Neural-network predictions (not first-principles results)

At the ML-r²SCAN+rVV10 level, non-crystalline Hf0.68Ge0.32O2 (remark: a learned potential made the glass) shows a ΔEf of -3.07 eV per atom.

At the ML-r²SCAN+U level, RaSr2Mo6As12O48 [No. 111] shows a bulk modulus K of 53 GPa.

According to ML-PBEsol+U, Cs2Pd3USe6 [No. 69] (remark: without LO-TO splitting) has a highest-frequency Γ mode without LO–TO splitting of 243 1/cm.

According to ML-r²SCAN+rVV10, amorphous Si74Nb23La3 oxide (remark: a learned potential made the glass) has a Young's modulus E of 59 GPa.

According to ML-hybrid DFT (HSE06), Ba2MgZrTe5 [No. 2] has a predicted bandgap of 0.72 eV.

At the ML model of a dielectric-dependent hybrid + SOC level, the KNb0.75Ta0.25O3/LaGaO3 interface, pseudomorphic on AgNbO3(001) (remark: this method failed a lab check) shows a conduction band offset Ec(LaGaO3) − Ec(KTa0.25Nb0.75O3) of 2.61 eV.

At the ML-r²SCAN+rVV10 with HSE06 band edges level, YInO3(10-10) (P6_3cm)/Sr2ZnN2(001) (I4/mmm) shows a valence band offset Ev(YInO3) − Ev(Sr2ZnN2) of -2.67 eV.

At the ML-r²SCAN+rVV10 level, C3H9Cl3P2 [P21/c] shows a mh of 5.1 mₑ.